These calculated values have been blurred a little, so none is exact

HfZrO4 in Pc, Ga_Hf substitutional defect next to the Y-on-Hf substitution, an ordered alloy / approximate HSE06 (remark: the host may rearrange around Ga_Hf–Y_Hf(0)) / binding energy of the 0 complex: 0.55 eV
molybdenite (MoS2) in P63/mmc, nearest-neighbour configuration of O occupying one S site and the Ti-on-Mo substitution / approximate HSE06 / binding energy when E_F lies at the conduction band's bottom: 0.36 eV
ZnTe, interstitially diffusing H with charge -1, zinc-blende / approximate HSE06 / diffusion barrier (in all three dimensions): 0.79 eV
zinc-blende ZnSe, In_Zn-Li_Zn pair / approximate HSE06 / binding energy for all-neutral constituents: 3.5 eV
rutile TiO2 in P42/mnm, interstitial H / approximate HSE06 (remark: sensitive to the host's soft mode) / transition level above valence band (+1/0): 2.97 eV
quartz-type GeO2, Hf on Ge's site next to Si on Ge's site / approximate HSE06 / neutral complex dissociation energy: -0.19 eV
bixbyite In2O3, N replacing an O atom next to interstitial F / approximate HSE06 (remark: N_O–F_i can rearrange into a lower defect; F_i can rearrange into a lower defect) / defect-pair binding energy for N_O(-1) + F_i(-1) → N_O–F_i(-2): -0.48 eV
diamond (C), Ge on C's site next to a vacancy of C / approximate HSE06 / energy lowering upon pairing, Ge_C(0) + v_C(-2) → Ge_C–v_C(-2): 7.6 eV
B4 ZnO, Li on Zn's site next to N on O's site / approximate HSE06 (remark: the host may rearrange around Li_Zn–N_O(+2); Li_Zn probably holds its hole too weakly here; the host may rearrange around N_O(+3)) / pair binding energy at total charge +2: 2.19 eV
monoclinic ZrO2, nearest-neighbour configuration of one C atom in place of a host O atom and substitutional Sc on the Zr site / approximate HSE06 (remark: C_O–Sc_Zr(+3) has rearranged away from the named sites) / transition level below conduction band (+3/+1): 2.18 eV
monoclinic HfO2 in P21/c, Ti_Hf substitution paired with a Hf vacancy / approximate HSE06 (remark: the host may rearrange around Ti_Hf–v_Hf(0); Ti_Hf–v_Hf can rearrange into a lower defect; the host may rearrange around v_Hf(0)) / fixed-charge binding energy (q = 0): 1.05 eV
rock-salt MgO, +3 state of La in interstitial configuration / approximate r2SCAN (remark: In r2SCAN a form with the displaced host atom further from the guest, or the host further rearranged, lies up to 0.9 eV below the lowest compact form; The r2SCAN search in 128 sites also met a path whose top is at only about 2.7 eV) / migration barrier (in all three dimensions): 4.9 eV
cubic Y2O3 in Ia-3, single Ge atom replacing Y in the first coordination shell of the O interstitial / approximate HSE06 (remark: Ge_Y–O_i(-1) is lower with its parts further apart) / ε(+1/-1) referenced to the valence band edge: 1.69 eV
β-Si3N4 in P63/m, substitutional P on the Si site next to one B atom in place of a host Si atom / approximate HSE06 / E_B (neutral): 4.81 eV
β-Ga2O3, indium on the gallium site next to a missing gallium atom / approximate HSE06 (remark: In_Ga–v_Ga(-3) may not be converged; In_Ga–v_Ga can rearrange into a lower defect) / transition level above valence band (-2/-3): 2.57 eV
α-Al2O3, La at a site normally held by Al and C occupying one Al site on neighbouring sites / approximate HSE06 / location of ε(+1/0) above the valence band edge: 4.42 eV
zinc-blende GaSb, silicon atom occupying an antimony site paired with a V_Ga vacancy / approximate HSE06 (remark: Si_Sb–v_Ga can rearrange into a lower defect) / -2/-3 thermodynamic level below the CBM: -0.03 eV
Ge-I, As_Ge-In_Ge complex / approximate HSE06 / binding energy of the neutral pair: 1.05 eV
cubic BN, complex of a single O atom replacing N and C at a site normally held by B at nearest-neighbour separation / approximate HSE06 / binding energy for C_B(-1) + O_N(0) → C_B–O_N(-1): 2.27 eV
4H-SiC, missing C atom beside S in place of one C atom / approximate HSE06 / complex binding energy for total charge +1: 1.82 eV
rutile SnO2, nearest-neighbour configuration of the Sb_Sn substitutional defect and In on the Sn sublattice / approximate HSE06 / +1/0 ionization level above the VBM: 0.61 eV
diamond cubic Si in Fd-3m, Ga on Si's site next to Ga on Si's site / approximate HSE06 / fixed-charge binding energy (q = -2): -0.17 eV
hexagonal La2O3, Hf_La substitutional defect paired with a vacant O site at nearest-neighbour distance / approximate HSE06 (remark: a level of Hf_La(0) may be missing) / binding energy, neutral complex from neutral partners: -0.1 eV
rhombohedral LaAlO3, Mg substituting for Al as a nearest neighbour of the Sr-on-La substitution / approximate HSE06 (remark: the host may rearrange around Mg_Al–Sr_La(+1)) / charge transition level (+1/0) below the conduction band minimum: 5.34 eV